Approximate values from a learned model for real and hypothetical materials

Within ML-r²SCAN+rVV10, SrAgCrTe₃ (P2₁/m) is found to have a CBM effective mass of 1.22 mₑ.
Within ML-r2SCAN meta-GGA, Ba₄HfSn₃O₁₂ (P2₁/c) is found to have a CBM effective mass of 0.35 mₑ.
NaAgSe₄ (P2₁2₁2₁) was studied in ML-r²SCAN+rVV10, where its CBM effective mass equals 0.77 mₑ.
Sm2USe5 (Pnma) was studied in ML-r²SCAN+rVV10, where its CBM effective mass equals 1.24 mₑ.
Within ML-HSE06 with spin-orbit coupling where it matters, over all directions, BY₃O₆ (Ia3̄) (carriers: electrons) is found to have a CBM effective mass of 0.67 mₑ.
Within ML-r2SCAN meta-GGA, Li₆Zr₂Pt₃Se₁₂ (P1) is found to have a CBM effective mass of 0.74 mₑ.
Within ML-r²SCAN+rVV10, RbGaSe₂ (R3̄m) is found to have a CBM effective mass of 0.33 mₑ.
Fr2K2Pd2I5Br5 (P-1) was studied in ML-r²SCAN+rVV10, where its CBM effective mass equals 0.75 mₑ.